# Machine-learning estimates

## Al2Ti(BO3)2F2 (I41/amd), S on F's site
ML-r2SCAN with HSE06 band edges results
remark: further charges may be stable
(+/0) level relative to the valence band maximum: 0.72 eV